Output of a DFT surrogate for known or invented materials (not simulated directly).

At the ML-r2SCAN level, amorphous Mg43Si34Ta23 oxynitride with 34% N (remark: a learned potential made the glass) shows a formation energy of -2.3 eV per atom.